Formula & Space group & Case & Functional & Remark & Result \\
\hline
tungsten dinitride (10$\bar{1}$0) surface & P6$_{3}$/mmc & from the bulk band edges & ML-r²SCAN & - & ionization energy 4.75 eV \\
SrYMgTaO6 & Pc & - & ML-r²SCAN & - & electronic permittivity by r2SCAN 4.01 \\
amorphous C:H (18 at.% H, density 3.221 g/cm³) & - & - & ML-r²SCAN+rVV10 & a learned potential made the glass & formation energy 0.49 eV/atom \\
VMo4Al3 & I4/mcm & - & ML-r²SCAN & - & energy of formation -0.22 eV/atom \\
graphite/1L SnO contact & - & - & ML-r²SCAN+rVV10 with HSE06 band edges & this method failed a lab check & electron barrier 2.38 eV \\
CaSi$_{4}$Sn$_{6}$TeO$_{24}$ (11$\bar{2}$0) surface & P312 & from the bulk band edges & ML-HSE & - & ionization energy 9.16 eV \\
zirconium & Im$\bar{3}$m & Mg as a dilute alloying solute & ML-r²SCAN & - & heat of solution from its element 0.19 eV \\
Tl$_{4}$TeCl$_{2}$ & I$\bar{4}$2d & - & ML-r²SCAN+rVV10 & - & mean electron mass 0.40 m_e \\
KSb$_{0.75}$Ta$_{0.25}$O$_{3}$/Ag$_{0.5}$Na$_{0.5}$TaO$_{3}$ interface, pseudomorphic on KTa$_{0.25}$Sb$_{0.75}$O$_{3}$(001) & - & - & an ML model of a dielectric-dependent hybrid + spin-orbit coupling & this method failed a lab check & electron barrier from the first layer into the second 1.28 eV \\
CaIr2As2 & I4/mmm & - & ML-r²SCAN & - & phonon-limited resistivity at 300 K 65 μΩ cm \\
Ga$_{0.25}$Al$_{0.75}$As/Ga$_{0.875}$Al$_{0.125}$As interface, pseudomorphic on AlAs$_{0.8125}$P$_{0.1875}$(110) & - & - & ML-HSE06 + spin-orbit coupling & this method failed a lab check & hole barrier from the first layer into the second -0.37 eV \\
MnSnO$_{4}$ & I4$_{1}$md & - & ML-r²SCAN & - & electronic permittivity 6.56 \\
Ca$_{2}$Hf$_{6}$Sc$_{2}$Ga$_{2}$Pd & P1 & - & ML-r²SCAN & - & energy of formation -0.26 eV/atom \\
CrSnTaO$_{6}$ & P4$_{2}$nm & - & ML-r²SCAN+U & without LO-TO splitting & top optical phonon 836 cm-1 \\
Cu$_{2}$HfBr$_{6}$ & R$\bar{3}$ & - & ML-r²SCAN+rVV10 & - & mean electron mass 1.53 m_e \\
EuWO4F & P21/c & - & ML-r²SCAN and HSE06 & - & electronic permittivity 3.39 \\